Q: What does ML-DFT (r2SCAN) give for Ti$_{8}$Nb$_{4}$Si$_{4}$Ge$_{2}$N$_{3}$ in Pmn2$_{1}$?
A: The net magnetic moment μ is 0.000 μB per atom.